Estimated by a model fitted to DFT

Q: What does ML-HSE06 give for C replacing an As atom paired with Ge substituting for Ga in zinc-blende GaAs (space group F-43m)?
A: The fixed-charge binding energy for C_As(-1) + Ge_Ga(+1) → C_As–Ge_Ga(0) is 0.34 eV.

Q: What does ML-predicted HSE06 give for the nearest-neighbour configuration of interstitial C and Al on the Ga sublattice in wurtzite GaN?
A: The binding energy (positive if they attract) (Fermi level at mid-gap) is 0.12 eV.

Task: estimate the estimated HSE06 result for a complex of Zn-site Al and interstitial vanadium in ZnGaInO$_{4}$ (space group P2/m) (an ordered alloy).
Answer: complex binding energy (isolated defects minus complex) for neutral pair from neutral constituents 0.09 eV

Q: What does ML-estimated DFT-HSE06 give for vanadium (V, which isn't a vacancy) on Si's site next to interstitial K in 4H-SiC (space group P63mc)?
A: The binding energy (positive if they attract) (vanadium_Si(-1) + K_i(+1) → vanadium_Si–K_i(0)) is 0.96 eV.

Task: estimate the estimated HSE06 result for the Sr_Hf-Fe_i complex in m-HfO2.
Answer: binding energy when E_F lies at the conduction band's bottom -0.06 eV

Task: estimate the estimated HSE06 result for P substituting for O next to Fe at an interstitial site in low quartz (SiO2).
Answer: complex binding energy for total charge +1 1.85 eV

Task: estimate the estimated HSE06 result for Re at a Hf site paired with an extra, interstitial N atom in Hf0.5Zr0.5O2 in hafnia's polar orthorhombic form, with Hf and Zr in alternate (001) planes.
Answer: charge-conserving binding energy for Re_Hf(+3) + N_i(+1) → Re_Hf–N_i(+4) 0.04 eV

Q: What does ML-estimated HSE06 give for a N interstitial beside a Si atom occupying an Al site in zinc-blende AlAs (space group F-43m)?
A: The charge-neutral pair binding energy is 2.1 eV.

Q: What does estimated HSE06 give for a Cd_W substitution paired with a missing sulfur atom in 2H-WS2?
A: The association energy for Cd_W(-2) + v_S(-1) → Cd_W–v_S(-3) is 0.49 eV.

Q: What does ML-estimated HSE06 give for the N_O-Ni_i complex in monoclinic ZrO2?
A: The binding energy (positive if they attract) (N_O(-1) + Ni_i(+1) → N_O–Ni_i(0)) is 0.64 eV.

Task: estimate the ML-predicted HSE06 result for the P-on-N substitution directly beside As occupying one Al site in wurtzite AlN.
Answer: complex binding energy with E_F at the valence band's top -0.65 eV

Task: estimate the estimated HSE06 result for a nearest-neighbor pair of carbon replacing an oxygen atom and silver in place of one aluminum atom in α-Al2O3.
Answer: binding energy associated with Ag_Al(-1) + C_O(+6) → Ag_Al–C_O(+5) 4.03 eV

Q: What does ML-predicted HSE06 give for Cl on O's site next to interstitial Be in cuprite Cu2O?
A: The binding energy for all-neutral constituents is 1.07 eV.

Q: What does estimated HSE06 give for As in place of one F atom next to C on the F site in fluorite CaF2?
A: The binding energy with the Fermi level at mid-gap is 5.16 eV.

Q: What does ML-estimated HSE06 give for Te substituting for O paired with one S atom in place of a host O atom at nearest-neighbour distance in β-Ga2O3?
A: The binding energy (positive if they attract) (between neutral defects) is 0.2 eV.

Q: What does ML-HSE06 give for S substituting for O next to Si at an O site in rutile GeO2?
A: The stabilization energy of the pair in S_O(0) + Si_O(-1) → S_O–Si_O(-1) is 0.39 eV.

Q: What does ML-HSE06 give for the Cu_Zn-Ni_Zn pair in wurtzite ZnO?
A: The neutral binding energy is 0.11 eV.

Q: What does ML-estimated HSE06 give for Al on In's site next to B on In's site in zinc-blende InP?
A: The energy gain upon Al_In(0) + B_In(0) → Al_In–B_In(0) is -0.11 eV.

Task: estimate the ML-estimated HSE06 result for a defect pair of vanadium on a lattice site and Cu in an interstitial position in Si (silicon).
Answer: complex binding energy (vanadium<sub>Si</sub><sup>-</sup> + Cu<sub>i</sub><sup>+</sup> ⇌ (vanadium<sub>Si</sub>–Cu<sub>i</sub>)<sup>0</sup>, energy cost of separating the pair) 1 eV

Task: estimate the estimated HSE06 result for a complex of substitutional lithium on the silicon sublattice and titanium replacing a silicon atom in beta-Si3N4.
Answer: binding energy (positive if they attract) (Li_Si(0) + Ti_Si(0) → Li_Si–Ti_Si(0)) 0.45 eV

Task: estimate the ML-predicted HSE06 result for the Sr_La-W_La pair in hexagonal La2O3 (space group P-3m1).
Answer: binding energy of the neutral pair 4.01 eV

Task: estimate the surrogate HSE06 result for Mg at a Ti site paired with an extra, interstitial Fe atom in tetragonal SrTiO3.
Answer: binding energy (positive if they attract) (Fermi level at mid-gap) 0.34 eV

Task: estimate the ML-HSE06 hybrid DFT result for the vanadium interstitial complexed with a Ge atom occupying a Ga lattice site in GaSb-I.
Answer: Eb for Ge_{Ga}^+1 + vanadium_{i}^0 ⇌ (Ge_{Ga}-vanadium_{i})^+1 (energy cost of separating the pair) 0.1 eV

Q: What does ML-predicted HSE06 give for the 1NN complex of F at a site normally held by O with substitutional K on the Mg site in rock-salt MgO?
A: The binding energy (positive if they attract) (Fermi level at mid-gap) is 0.91 eV.